Estimated by a model fitted to DFT

[ML-r2SCAN+rVV10] SRO(010) [Pnma] grown on IrGe(011) [Pnma]: work of separation = 1.8 J/m2
[ML-r2SCAN+rVV10] R-3 Mo3Te4(10-11) on I4/mmm In(001): work of separation = 0.9 J/m2
[ML-r2SCAN+rVV10] niobium-tin(110) [Pm-3n] grown on calcium(111) [Fm-3m]: work of separation = 2 J/m2
[ML-r2SCAN+rVV10] P21/m Ta2Se3(10-1) on P63/m Nb3Se4(10-10): work of separation = 1.5 J/m2
[ML-r2SCAN+rVV10] potassium hydride (100) [Fm-3m] grown on copper tantalum selenide (100) [P-43m]: work of separation = 0.9 J/m2
[ML-r2SCAN+rVV10] hafnium(0001) [P63/mmc] grown on potassium fluoride (100) [Fm-3m] (remark: this method failed a lab check: work of separation): work of separation = 0.7 J/m2
[ML-r2SCAN+rVV10] R3m NiS(11-20) on Fm-3m Au(110): work of separation = 1.4 J/m2
[ML-r2SCAN+rVV10] hafnium nitride (100) [Fm-3m] grown on copper(111) [Fm-3m]: work of separation = 2.6 J/m2